Estimates, from a fitted model

Each compound, then its ML-estimated rigidity modulus [gigapascals]
LiMgF3 52
CeSi3 61
BaCoSi2O6 42.0
PtZn2F8 27.2
Cu2RhMn 59
PtAg4Lu 38.9
AlTlGe2O6 38.9
ZnKBr3 7.0
Ta0.97Nb0.03 68
Ag15B26 76
Bi2Fe2Ca 22.6
Ta7Ge 87
AgZnHoP2 44.5
Au3PtRu2Ga4Mn4 46.4
PdS1.9O0.1 23.1
Lu3CN 89
MoZr2C2 [P42/mnm, No. 136] 124
Nb3.9Si0.1 36.5
AgMnF3 23.3
ZnSi0.16P0.84Ge 47.6
Ti0.47Fe2.53O4 56
K14Li3Zn2Ga3P10 15.5
Ti3Si0.4Ge0.6C2 133
CuTi6Ca2Si3C4 92
DyPPd2 42.2
MgSb 23.4
Pr3Sb3Se2S4 24.3
AlTi6SiN4 127
Lu6As4Pd6O31 70
Ni2Ga0.02Sn0.98Se3 36.7
Pt3Bi2BaO10 54
ClF5 5.1